Estimated by a model fitted to DFT

| Crystal | Method | Remark | Interfacial work of separation [J m-2] |
|---|---|---|---|
| hexagonal Co(0001)/rhombohedral Bi₂Te₂S(0001) stack | ML-predicted r2SCAN+rVV10 | this method failed a lab check: work of separation | 1 |